Estimated by a model fitted to DFT

Within estimated HSE06, the B_Be-W_Be pair in wurtzite BeO is found to have a binding energy (positive if they attract) (B_Be(+1) + W_Be(0) → B_Be–W_Be(+1)) of 0.59 eV.
Within ML-predicted HSE06, substitutional Ti on the Si sublattice beside substitutional S on the C sublattice in 3C-SiC is found to have a binding energy (Fermi level at the conduction band's bottom) of 0.58 eV.
Cd occupying one Ga site and substitutional Na on the Ga site side by side in wurtzite GaN was studied in ML-estimated HSE06, where its pair binding energy at total charge 0 equals 0.61 eV.
Within surrogate HSE06, the I_S-V_Mo pair in bulk 2H-MoS2 is found to have a binding energy (positive if they attract) (between neutral defects) of 2.6 eV.